Estimated by a model fitted to DFT

| Compound | Method | Remark | Result |
|---|---|---|---|
| Zr5Al3C(10-11) on RbErS2(10-14) | ML-estimated r2SCAN+rVV10 | this method failed a lab check: work of separation | work per unit area to separate the interface into two free surfaces 1.26 J/m2 |
| YCu5(0001) on ScAlN2(010) [wurtzite (10-10)] | ML-estimated r2SCAN+rVV10 | this method failed a lab check: work of separation | work per unit area to separate the interface into two free surfaces 2.15 J/m2 |
| Ca(001)/TaB(101) interface | ML-estimated r2SCAN+rVV10 | this method has passed no lab check, and failed one on pairs that react | reversible work per unit area to separate the interface into two free surfaces 2.25 J/m2 |
| Al(100) on MgF2(110) | ML-estimated r2SCAN+rVV10 | this method failed a lab check: work of separation | work per unit area to separate the interface into two free surfaces 0.46 J/m2 |
| PtSn2(110) on TaRuSb(110) | ML-estimated r2SCAN+rVV10 | this method failed a lab check: work of separation | work per unit area to separate the interface into two free surfaces 2.85 J/m2 |
| Cu2ZnGeSe4(101) on SiO2(100) [P4_12_12] | ML-estimated r2SCAN+rVV10 | - | work per unit area to separate the interface into two free surfaces 1.61 J/m2 |
| YAlO3(100) on GeS(001) | ML-estimated r2SCAN+rVV10 | - | work per unit area to separate the interface into two free surfaces 0.59 J/m2 |
| I4/mmm Ba2SnO4(001) on Pm-3m RbGeI3(100) | ML-estimated r2SCAN+rVV10 | - | work per unit area to separate the interface into two free surfaces 0.47 J/m2 |
| V3B4(001) on Ta3AlC2(0001) | ML-estimated r2SCAN+rVV10 | - | work per unit area to separate the interface into two free surfaces 5.13 J/m2 |
| Y2BiO2(101) on Si2N2O(110) | ML-estimated r2SCAN+rVV10 | this method failed a lab check: work of separation | work per unit area to separate the interface into two free surfaces 1.67 J/m2 |
| HfGe2(021) on WC(10-10) | ML-estimated r2SCAN+rVV10 | - | work per unit area to separate the interface into two free surfaces 2.59 J/m2 |
| BaNbO3(100) on Cu2CdGeTe4(001) | ML-estimated r2SCAN+rVV10 | this method failed a lab check: work of separation | work per unit area to separate the interface into two free surfaces 1.53 J/m2 |
| Ag(001) on Li2O(110) (antifluorite structure) | ML-estimated r2SCAN+rVV10 | this method failed a lab check: a work of adhesion's change between two substrates | reversible work per unit area to separate the interface into two free surfaces 0.81 J/m2 |
| Pd(100) on Cu2HgSiTe4(001) | ML-estimated r2SCAN+rVV10 | this method failed a lab check: work of separation | work per unit area to separate the interface into two free surfaces 2.27 J/m2 |
| cubic PbTiO3(100) on hexagonal Si3N4(10-10) | ML-estimated r2SCAN+rVV10 | - | work per unit area to separate the interface into two free surfaces 2.68 J/m2 |
| NbGe2(10-10) on hexagonal NbN(10-10) | ML-estimated r2SCAN+rVV10 | - | work per unit area to separate the interface into two free surfaces 2.04 J/m2 |
| Im-3m W(110) on P-43m Cu3NbSe4(110) | ML-estimated r2SCAN+rVV10 | this method failed a lab check: work of separation | work per unit area to separate the interface into two free surfaces 1.83 J/m2 |
| Fd-3m SrPd2(111) on R-3m GeSb2Te4(0001) | ML-estimated r2SCAN+rVV10 | this method failed a lab check: work of separation | work per unit area to separate the interface into two free surfaces 1.27 J/m2 |
| Ir(110) on Nb(110) | ML-estimated r2SCAN+rVV10 | - | work per unit area to separate the interface into two free surfaces 6.47 J/m2 |
| Cu3Au(100) on cubic CdS(100) | ML-estimated r2SCAN+rVV10 | this method failed a lab check: work of separation | work per unit area to separate the interface into two free surfaces 2.06 J/m2 |
| monoclinic MoO2(100) on SiSe2(100) | ML-estimated r2SCAN+rVV10 | this method failed a lab check: work of separation | work per unit area to separate the interface into two free surfaces 0.36 J/m2 |
| Pm-3m HoHg(111) on P63/mmc Os(10-11) | ML-estimated r2SCAN+rVV10 | - | work per unit area to separate the interface into two free surfaces 3.79 J/m2 |
| Pm-3m LiTl(111) on Fm-3m Pt(100) | ML-estimated r2SCAN+rVV10 | - | work per unit area to separate the interface into two free surfaces 3.55 J/m2 |
| Tl(0001)/TiAl-terminated Ti3AlN(111) interface | ML-estimated r2SCAN+rVV10 | this method has passed no lab check, and failed one on pairs that react | reversible work per unit area to separate the interface into two free surfaces 1.85 J/m2 |